crystal & symmetry & case & functional & remark & result \\
\hline
CoC2N2S2 (2L) & - & - & ML-r2SCAN+rVV10 & this method failed a lab check & work of separation W_sep 0.219 J m⁻² \\
InxGa1−xN (x = 0.1875)/InxAl1−xN (x = 0.125) interface, (0001) orientation, at the in-plane lattice constant of GaN & - & - & ML-HSE06 with spin–orbit coupling & this method failed a lab check & conduction-band offset (In0.125Al0.875N minus In0.1875Ga0.8125N) 1.18 eV \\
rhombohedral CsSc3O5 & R32 & Cs vacancy migration, ion charge: 2, path: the easiest & ML-r2SCAN on a learned potential's paths & - & migration barrier E_m 0.61 eV \\
triclinic LaTiSbO6 & P-1 & 300 K & ML-DFT-r2SCAN & - & isotopically pure lattice thermal conductivity 4.2 W/m-K \\
orthorhombic GaSi3C3N & Pmm2 & Si vacancy migration, ion charge: 2, path: the easiest & ML-r2SCAN on a learned potential's paths & - & migration barrier E_m 2.70 eV \\
Ni2In on SiGe(001) & - & - & ML-r2SCAN with HSE06 band edges & this method failed a lab check & n-SBH 0.69 eV \\
rhombohedral YRh3(BO3)4 & R32 & - & ML-DFT-HSE06 & - & predicted VBM–CBM gap 3.45 eV \\
Pbam PbZrO3(001) on P21/c La2SiO5(10-1) & - & - & ML-r2SCAN+rVV10 with HSE06 band edges & - & valence-band offset (PbZrO3 minus La2SiO5) 0.87 eV \\